The numbers that follow are not calculations or measurements: all are machine-learned estimates of what the specified method would give. Some random noise has been added.

Within the ML-estimated HSE06 approximation, the total binding energy (neutral cluster relative to all its separate neutral parts, positive if bound) for the vacancy-dopant cluster Zn3SV in Ge (Fd-3m) takes the value about 4.9 eV.
Entry for an extra Al atom between lattice sites attached to the dopant-decorated vacancy Be2V in silicon (remark: all defects neutral): ML-estimated HSE06 stepwise interstitial binding energy = 4.15 eV.
For reference, the ML-estimated HSE06 binding energy (energy released when two neutral defects form a neutral pair) for the first-neighbour pair formed by interstitial Au and one C atom in an interstitial position in Si (Fd-3m) is 1.60 eV.
Q: What is the ML-estimated HSE06 defect-defect binding energy for an interstitial Li atom paired with one N atom in an interstitial position at nearest-neighbour distance in SiGe (F-43m) (remark: all defects neutral)? A: 1.7 eV.
For reference, the ML-estimated HSE06 neutral-state binding energy for one S atom in an interstitial position and the Co-on-Ge substitution on neighbouring sites in germanium is 0.8 eV.
The ML-estimated HSE06 functional places the stepwise interstitial binding energy for the complex formed when S at an interstitial site joins the vacancy-dopant cluster N4V in Ge (remark: all defects neutral) at 1.8 eV.
Property: total vacancy-dopant binding energy; system: a vacant site bordered by one In and two C in substitutional positions in germanium (remark: all defects neutral); ML-estimated HSE06 value: about 1.2 eV.
Going by ML-estimated HSE06, the interstitial binding energy (relative to the existing neutral cluster and a distant neutral interstitial, positive if bound) for the defect in Ge (Fd-3m) made by adding Cr at an interstitial site to the vacancy-dopant cluster Ga3V should be about 2.4 eV.
Using ML-estimated HSE06, we find that the binding energy (neutral pair relative to its separate neutral parts, positive if bound) for substitutional Se on the Si site paired with a single Pt interstitial at nearest-neighbour distance in SiGe (F-43m) is 0.79 eV.
